These calculated values have been blurred a little, so none is exact.

The table lists the approximate HSE06 binding energy Eb (neutral pair from neutral constituents, energy released on pairing) for a Ba substitutional on Hf neighboring a Ca substitutional on Hf (BaHf–CaHf) in monoclinic HfO2 (P21/c, #14) (remark: the host may rearrange around Ba_Hf–Ca_Hf(0); the host may rearrange around Ba_Hf(0); the host may rearrange around Ca_Hf(0)) as 2.17 eV.
Property: binding energy Eb (neutral pair from neutral constituents, energy released on pairing); system: a F substitutional on O neighboring a Sn substitutional on Hf (FO–SnHf) in monoclinic HfO2; approximate HSE06 value: 1.59 eV.
For a system consisting of a vacancy of O next to interstitial H in bixbyite In2O3 (Ia-3) (remark: the atom fills the vacancy), the approximate HSE06 binding energy Eb (neutral pair from neutral constituents, energy released on pairing) is 0.35 eV.
Property: binding energy Eb (neutral pair from neutral constituents, energy released on pairing); system: a Cl substitutional on C neighboring a H interstitial defect (Cl_C–H_i) in 4H-SiC; approximate HSE06 value: about 2.50 eV.
Applied to a C substitutional on O neighboring a Li interstitial defect (C_O–Li_i) in monoclinic HfO2, approximate HSE06 gives the binding energy Eb (neutral pair from neutral constituents, energy released on pairing) as 3.17 eV.
Within approximate HSE06, the binding energy Eb (neutral pair from neutral constituents, energy released on pairing) for a W substitutional on Hf neighboring a Zr substitutional on Hf (WHf–ZrHf) in monoclinic HfO2 comes to about -0.31 eV.
Next is a Ge substitutional on Al neighboring a Mg substitutional on Al (GeAl–MgAl) in corundum (Al2O3), where approximate HSE06 puts the binding energy Eb (neutral pair from neutral constituents, energy released on pairing) at 5.8 eV.
As for a Zn substitutional on Ga neighboring a vacant Ga site (ZnGa–VGa) in CuAu-I ordered InGaAs2 (P-4m2, #115, compositionally ordered alloy) (remark: Zn_Ga–v_Ga(-1) can rearrange into a lower defect; Zn_Ga–v_Ga can rearrange into a lower defect; v_Ga can rearrange into a lower defect), the binding energy Eb (neutral pair from neutral constituents, energy released on pairing) with approximate HSE06 comes out at about 0.01 eV.
[approximate HSE06] The binding energy Eb (neutral pair from neutral constituents, energy released on pairing) for a Sn substitutional on In neighboring a vacant In site (SnIn–VIn) in InP (remark: Sn_In–v_In(0) can rearrange into a lower defect; Sn_In–v_In can rearrange into a lower defect; v_In(0) can rearrange into a lower defect; the host may rearrange around v_In(0); v_In can rearrange into a lower defect) is 1.1 eV.
What does approximate HSE06 give for the binding energy Eb (neutral pair from neutral constituents, energy released on pairing) of a B substitutional on Ge neighboring a B substitutional on Ge (BGe–BGe) in zinc blende SiGe (F-43m, #216, compositionally ordered alloy)? -0.67 eV.
